Calculated results with some random noise added

Task: estimate the approximate r2SCAN result for Br migration by the interstitial mechanism in HfO2 (Pca21) (polar orthorhombic, charge +1).
Answer: ΔEm ([1 0 0] direction) 0.91 eV

Task: estimate the approximate HSE06 result for a C substitutional paired with an Au substitutional in silicon.
Answer: E_bind (neutral pair from neutral constituents, positive if bound) -0.18 eV

Q: What does approximate HSE06 give for a Hf substitutional on Si paired with an Al substitutional on Si in beta-silicon nitride (remark: some electrons of Al_Si–Hf_Si(-3) may be the host's own; some electrons of Hf_Si(-2) may be the host's own)?
A: The E_bind (n-type limit, EF = Ec, positive if bound) is -0.82 eV.

Task: estimate the approximate r2SCAN result for interstitial Ni (Niᵢ) diffusion in bixbyite scandia (charge state +2, unpaired electrons: 2).
Answer: energy barrier for three-dimensional migration 1.92 eV

Q: What does approximate HSE06 give for the N interstitial paired with a Cl substitutional on C in 4H-silicon carbide (remark: Cl_C–N_i(+2) is lower with its parts further apart)?
A: The (2+/0) transition level above the valence band is 1.3 eV.

Task: estimate the approximate HSE06 result for a Si-on-Hf antisite paired with a P substitutional on Si in hafnium silicate (I4₁/amd).
Answer: E_bind ((P_Si-Si_Hf) (q = -1) formed from P_Si (q = +1) + Si_Hf (q = -2), positive if bound) 1.4 eV

Q: What does approximate HSE06 give for the Cu interstitial paired with a C substitutional on Si in alpha-quartz silica (P3₂21) (remark: the host may rearrange around C_Si–Cu_i(-1); C_Si–Cu_i can rearrange into a lower defect)?
A: The acceptor ionization energy (0/−) is 5.36 eV.

Q: What does approximate r2SCAN give for interstitial Zr (Zrᵢ) diffusion in germanium (charge state +2, unpaired electrons: 2)?
A: The energy barrier for three-dimensional migration is 1.79 eV.

Task: estimate the approximate r2SCAN result for the S–vacancy pair moving on the O sublattice in tetragonal tin monoxide (charge state +2).
Answer: migration energy in the (0 0 1) plane 0.76 eV

Task: estimate the approximate HSE06 result for a F substitutional on O paired with an Al substitutional on La in A-lanthana.
Answer: E_bind (Fermi level at the host's own trapped hole's level, positive if bound) -0.23 eV

Task: estimate the approximate HSE06 result for a Fe substitutional on Ga paired with a Cd substitutional on Ga in gallium nitride.
Answer: E_bind ((Cd_Ga-Fe_Ga) (q = +1) formed from Cd_Ga (q = +1) + Fe_Ga (q = 0), positive if bound) -0.01 eV

Q: What does approximate HSE06 give for Cl on S's site next to Mo on W's site in 2H-WS2 (P63/mmc)?
A: The E_bind (EF = Ev + Eg/2, positive if bound) is 0.21 eV.

Task: estimate the approximate r2SCAN result for the C–vacancy pair moving on the O sublattice in tetragonal STO (charge state 0).
Answer: energy barrier for three-dimensional migration 2.11 eV

Task: estimate the approximate HSE06 result for a vacant O site paired with a C substitutional on O in monoclinic zirconium dioxide (remark: C_O–v_O(+8) is lower with its parts further apart; the host may rearrange around C_O–v_O(+8); C_O–v_O(+8) may not be converged; C_O–v_O(+6) may not be converged).
Answer: (8+/6+) transition level above the valence band 1.37 eV

Q: What does approximate HSE06 give for In migration by the interstitial mechanism in ZnSe (F-43m) (zinc-blende, charge +3)?
A: The energy barrier for three-dimensional migration is 2.09 eV.

Task: estimate the approximate HSE06 result for a vacant B site in h-boron nitride (P6₃/mmc) (remark: v_B can rearrange into a lower defect).
Answer: (−/2−) double acceptor level above the valence band 4.07 eV

Q: What does approximate HSE06 give for a Ti substitutional on Ga paired with a Li substitutional on Ga in monoclinic gallium(III) oxide?
A: The acceptor ionization energy (0/−) is 1.46 eV.

Task: estimate the approximate HSE06 result for Cl on O's site next to N on O's site in α-Al2O3 (R-3c) (remark: the host may rearrange around Cl_O–N_O(-2); at or just beyond a band edge in HSE06).
Answer: (0/2−) transition level above the valence band 8.2 eV

Task: estimate the approximate HSE06 result for the H interstitial paired with a native C interstitial in diamond (carbon).
Answer: donor ionization energy (+/0) 4.04 eV

Q: What does approximate HSE06 give for a vacant Ga site paired with an Al substitutional on Zn in IGZO (P2/m) (an ordered alloy) (remark: Al_Zn–v_Ga(-2) can rearrange into a lower defect; Al_Zn–v_Ga can rearrange into a lower defect; v_Ga can rearrange into a lower defect)?
A: The E_bind ((Al_Zn-Va_Ga) (q = -2) formed from Al_Zn (q = +1) + Va_Ga (q = -3), positive if bound) is 1.31 eV.

Q: What does approximate HSE06 give for an As-on-Ga antisite paired with an As-on-Ga antisite in gallium arsenide?
A: The E_bind ((As_Ga-As_Ga) (q = +3) formed from As_Ga (q = +1) + As_Ga (q = +2), positive if bound) is -0.67 eV.

Q: What does approximate r2SCAN give for interstitial Ge (Geᵢ) diffusion in zinc oxide (charge state +4) (remark: In r2SCAN a form with the displaced host atom further from the guest, or the host further rearranged, lies up to 0.5 eV below the lowest compact form)?
A: The migration energy in the (0 0 1) plane is 0.94 eV.

Task: estimate the approximate HSE06 result for a N substitutional on O in c-indium(III) oxide (remark: N_O(+5) may not be converged).
Answer: (5+/4+) transition level above the valence band -0.22 eV

Q: What does approximate r2SCAN give for interstitial Zr (Zrᵢ) diffusion in rutile germania (charge state +4) (remark: In r2SCAN a form with the displaced host atom further from the guest, or the host further rearranged, lies up to 0.6 eV below the lowest compact form)?
A: The energy barrier for three-dimensional migration is 1.88 eV.

Q: What does approximate HSE06 give for a vacant Te site paired with a vacant Te site in cadmium telluride?
A: The E_bind ((Va_Te-Va_Te) (q = +4) formed from Va_Te (q = +2) + Va_Te (q = +2), positive if bound) is -1.11 eV.

Q: What does approximate HSE06 give for a N substitutional on O paired with a Ga substitutional on Hf in ordered Hf₀.₅Zr₀.₅O₂ (Pc) (an ordered alloy) (remark: Ga_Hf–N_O(-4) can rearrange into a lower defect; some electrons of Ga_Hf–N_O(-4) may be the host's own; the host may rearrange around Ga_Hf–N_O(-4); some electrons of Ga_Hf(-3) may be the host's own; the host may rearrange around Ga_Hf(-3))?
A: The E_bind ((Ga_Hf-N_O) (q = -4) formed from Ga_Hf (q = -3) + N_O (q = -1), positive if bound) is -0.52 eV.

Task: estimate the approximate HSE06 result for a vacant La site paired with a Mg substitutional on Al in rhombohedral LAO (remark: the host may rearrange around Mg_Al–v_La(+1); a lower state of Mg_Al–v_La(+1) may be missing).
Answer: E_bind ((Mg_Al-Va_La) (q = +1) formed from Mg_Al (q = 0) + Va_La (q = +1), positive if bound) 1.42 eV

Q: What does approximate r2SCAN give for interstitial Cu (Cuᵢ) diffusion in wurtzite beryllium oxide (charge state +1)?
A: The migration energy in the (0 0 1) plane is 0.5 eV.